an ML model of the study of adsorption in HSE06+D4 (starting from r2SCAN+rVV10's structures) predicts that a tetragonal Na14Mg7U7TiMnTe31(101) slab (I4/mmm, #139) has a ΔE_ads(CO) at the HSE06-D4 level of -0.9 eV.

ML-DFT-r2SCAN predicts that a hexagonal ZrMg3Zn12(0001) slab (P-6m2, #187) has a r2SCAN-calculated hydrogen adsorption energy ΔE_H of -0.1 eV.

ML-DFT-r2SCAN gives a monoclinic Ba3CaSc3AgPd8(20-1) slab (Cm, #8) a r2SCAN-calculated fluorine adsorption energy ΔE_F of -2.7 eV.

ML-RPBE gives an orthorhombic Ti6PtAs2(010) slab (Pma2, #28) an E_ads(C) from RPBE of 1.0 eV.

an ML model of the study of adsorption in HSE06 (starting from r2SCAN's structures) predicts that a monoclinic Sr3La3InAg5(10-1) slab (C2/c, #15) has an adsorption energy E_ads of S at the HSE06 level of -3.2 eV.

ML-RPBE gives an orthorhombic MoRh6Pd(011) slab (Imma, #74) an E_ads(N) from RPBE of -0.5 eV.

ML-RPBE gives a rhombohedral Si3Te8(10-11) slab (R-3, #148) a RPBE E_ad(CO) of -0.2 eV.

ML-RPBE gives a cubic Y3AlO(100) slab (Pm-3m, #221) an E_ads(H) from RPBE of -0.8 eV.

ML-DFT-r2SCAN gives the (001) surface of SrAl2 (P4/nmm) a r2SCAN E_ad(NH3) of -0.6 eV.

ML-RPBE predicts that the (310) surface of SrPd3P (Cm) has an E_ads(S) from RPBE of -1.5 eV.

ML-DFT-r2SCAN gives an orthorhombic SmRhP2(110) slab (Cmcm, #63) a r2SCAN-calculated hydrogen adsorption energy ΔE_H of -0.4 eV.

ML-DFT-r2SCAN predicts that a tetragonal LiCu7(001) slab (I4/mmm, #139) has a r2SCAN-calculated oxygen adsorption energy ΔE_O of -0.3 eV.

ML-RPBE predicts that an orthorhombic VSbP(010) slab (Pmn21, #31) has an E_ads(H) from RPBE of 0.0 eV.

ML-DFT-r2SCAN predicts that a tetragonal Pb2RuO6(221) slab (P42/mnm, #136) has a r2SCAN-calculated hydrogen adsorption energy ΔE_H of -2.0 eV.

ML-RPBE gives the (10-10) surface of LuYO3 (P63/mmc) a RPBE E_ad(OH) of 0.4 eV.

ML-RPBE predicts that a tetragonal Rh5Au2Bi(114) slab (I4/mmm, #139) has an E_ads(H) from RPBE of -0.5 eV.